Calculated results with some random noise added

When a substitutional Si impurity at the Al site in sapphire (alumina) is calculated with approximate HSE06 (remark: some electrons of Si_Al(-2) may be the host's own; some electrons of Si_Al(-3) may be the host's own), the triple acceptor level (3−/2−) below Ec is 0.36 eV.
We ran approximate HSE06 on Mg on Ga's site next to P on N's site in wurtzite GaN (space group P63mc) (remark: Mg_Ga–P_N(+5) may not be converged; Mg_Ga–P_N can rearrange into a lower defect) and found that its complex binding energy (positive if bound) for Fermi energy at the valence band edge is 3.69 eV.
When F migration by the vacancy mechanism in TiN (space group Fm-3m) (rock-salt, on N's site, paired with a vacancy of N) is calculated with approximate r²SCAN, the 3D migration barrier is 2.71 eV.
When a pair made of a substitutional Ge impurity at the Y site and a substitutional F impurity at the O site in cubic yttrium oxide is calculated with approximate HSE06, the double acceptor level (2−/−) above Ev is 4.96 eV.
When a pair made of a substitutional Ti impurity at the Hf site and a substitutional La impurity at the Hf site in hafnon (hafnium silicate) is calculated with approximate HSE06, the complex binding energy (positive if bound) for La_Hf′ + Ti_Hf′′ -> (La_Hf–Ti_Hf)′′′ is -0.26 eV.
When Mg on Zr's site next to Si on Zr's site in monoclinic ZrO2 (space group P21/c) is calculated with approximate HSE06, the complex binding energy (positive if bound) for Fermi energy at mid-gap is 0.54 eV.
We ran approximate HSE06 on interstitial H next to interstitial O in monoclinic HfO2 (space group P21/c) and found that its complex binding energy (positive if bound) for Fermi level at the host's own trapped hole's level is -0.65 eV.
When Si on In's site next to a vacancy of In in zinc-blende InP (space group F-43m) is calculated with approximate HSE06 (remark: Si_In–v_In can rearrange into a lower defect; v_In can rearrange into a lower defect), the complex binding energy (positive if bound) for Fermi energy at mid-gap is 0.56 eV.
When a pair made of an O interstitial defect and a substitutional Mg impurity at the Si site in beta-silicon nitride is calculated with approximate HSE06 (remark: Mg_Si–O_i can rearrange into a lower defect; the host may rearrange around O_i(-2)), the complex binding energy (positive if bound) for Fermi energy at mid-gap is -0.09 eV.
We ran approximate HSE06 on a pair made of a substitutional O impurity at the C site and a substitutional As impurity at the Si site in 4H-silicon carbide and found that its double donor level (+/2+) above Ev is 0.65 eV.
We ran approximate HSE06 on a pair made of a substitutional Si impurity at the Hf site and a substitutional F impurity at the O site in HZO (space group Pc) (atomically ordered alloy) (remark: some electrons of F_O–Si_Hf(-2) may be the host's own; some electrons of F_O–Si_Hf(-3) may be the host's own) and found that its triple acceptor level (3−/2−) above Ev is 5.45 eV.
When a pair made of a substitutional Sn atom and a substitutional Al atom in silicon is calculated with approximate HSE06 (remark: Al_Si–Sn_Si(0) may not be converged), the acceptor level (−/0) above Ev is 0.33 eV.
When a pair made of an Al vacancy and a substitutional Zn impurity at the Al site in aluminum nitride is calculated with approximate HSE06 (remark: Zn_Al–v_Al can rearrange into a lower defect; v_Al can rearrange into a lower defect), the complex binding energy (positive if bound) for Zn_Al′ + V_Al^× -> (Zn_Al–V_Al)′ is 0.47 eV.
When a pair made of a substitutional Sn atom and a substitutional O atom in cubic diamond (carbon) is calculated with approximate HSE06, the double donor level (+/2+) above Ev is 0.31 eV.
We ran approximate HSE06 on Ga on In's site next to Zr on In's site in bixbyite In2O3 (space group Ia-3) and found that its complex binding energy (positive if bound) for Fermi level at the host's own trapped hole's level is -0.04 eV.
We ran approximate HSE06 on a pair made of a H interstitial defect and a substitutional Nb impurity at the W site in tungstenite (tungsten disulfide) (space group P63/mmc) and found that its complex binding energy (positive if bound) for Fermi energy at the conduction band edge is -0.46 eV.
We ran approximate r²SCAN on Pt migration by the interstitial mechanism in SnO2 (space group P42/mnm) (rutile, charge +2) and found that its migration energy along [0 0 1] is 1.5 eV.
When a pair made of a Te vacancy and a substitutional Al impurity at the Zn site in zinc telluride is calculated with approximate HSE06 (remark: the host may rearrange around Al_Zn–v_Te(0); Al_Zn–v_Te can rearrange into a lower defect; v_Te can rearrange into a lower defect), the complex binding energy (positive if bound) for neutral pair from neutral constituents is 0.6 eV.
When a pair made of a Ca vacancy and a substitutional O impurity at the F site in fluorite calcium fluoride is calculated with approximate HSE06 (remark: O_F–v_Ca(+1) can rearrange into a lower defect; the host may rearrange around O_F–v_Ca(+1); the host may rearrange around O_F–v_Ca(-1); O_F–v_Ca can rearrange into a lower defect), the transition level (−/+) below Ec is 7.22 eV.
We ran approximate HSE06 on N on O's site next to W on In's site in InGaZnO4 (space group P2/m) (an ordered alloy) (remark: N_O–W_In(+7) has rearranged away from the named sites; N_O–W_In(+7) may not be converged; N_O–W_In(+5) is lower with its parts further apart; the host may rearrange around N_O–W_In(+5); N_O–W_In(+5) may not be converged) and found that its transition level (5+/7+) above Ev is 0.93 eV.
When a pair made of a substitutional P impurity at the Se site and a substitutional Nb impurity at the W site in 2H-tungsten diselenide (space group P63/mmc) is calculated with approximate HSE06, the complex binding energy (positive if bound) for Fermi energy at the conduction band edge is -0.84 eV.
When a pair made of a substitutional S impurity at the O site and a substitutional Fe impurity at the Ga site in β-gallium oxide is calculated with approximate HSE06 (remark: Fe_Ga–S_O(+4) may not be converged), the transition level (2+/4+) below Ec is 2.75 eV.
We ran approximate HSE06 on a pair made of a substitutional Na impurity at the Zn site and a substitutional Ga impurity at the Zn site in zinc oxide (remark: a level of Na_Zn may be missing) and found that its complex binding energy (positive if bound) for Fermi energy at mid-gap is 0.72 eV.
We ran approximate HSE06 on vacancy-assisted diffusion of substitutional Te on As sites in gallium arsenide (q=-2) and found that its 3D migration barrier is 3.66 eV.
When a boron–arsenic divacancy in cubic boron arsenide (space group F-43m) is calculated with approximate HSE06 (remark: v_As–v_B(-1) can rearrange into a lower defect; v_As–v_B(-2) can rearrange into a lower defect; v_As–v_B can rearrange into a lower defect), the double acceptor level (2−/−) above Ev is 1 eV.
When a pair made of a substitutional N impurity at the O site and a substitutional Hf impurity at the La site in A-lanthanum oxide is calculated with approximate HSE06 (remark: Hf_La–N_O(+5) may not be converged), the transition level (3+/5+) above Ev is 1.12 eV.
When vacancy-assisted diffusion of substitutional As on N sites in zinc-blende boron nitride (space group F-43m) (q=+1) is calculated with approximate r²SCAN, the 3D migration barrier is 7.05 eV.
We ran approximate HSE06 on a pair made of an O vacancy and a substitutional As impurity at the Ge site in tetragonal germanium dioxide and found that its complex binding energy (positive if bound) for neutral pair from neutral constituents is 1.98 eV.
When a pair made of a Cu interstitial defect and a substitutional C impurity at the O site in α-quartz silica is calculated with approximate HSE06 (remark: C_O–Cu_i(+3) may not be converged; the host may rearrange around C_O–Cu_i(+3)), the complex binding energy (positive if bound) for C_O^•• + Cu_i^• -> (C_O–Cu_i)^••• is -1.44 eV.
We ran approximate HSE06 on a pair made of a N-on-O antisite and a N-on-O antisite in sinoite (disilicon dinitride oxide) and found that its donor level (0/+) above Ev is 2.07 eV.
When La on Sr's site next to a vacancy of Sr in tetragonal SrTiO3 (space group I4/mcm) is calculated with approximate HSE06 (remark: sensitive to the host's soft mode; the perfect host can distort, which the reference lacks; La_Sr–v_Sr(+1) has rearranged away from the named sites; the host may rearrange around La_Sr–v_Sr(+1)), the transition level (−/+) above Ev is 0.73 eV.
We ran approximate HSE06 on Ag on Cd's site next to a vacancy of Cd in zinc-blende CdTe (space group F-43m) (remark: Ag_Cd–v_Cd can rearrange into a lower defect) and found that its acceptor level (−/0) below Ec is 1.25 eV.